Surrogate-model predictions

zircon-type HfSiO4, Zn on the Hf site beside Y replacing a Hf atom by ML-HSE06 (remark: shallow levels aren't counted) => ε(0/-1) above the valence band maximum 0.7 eV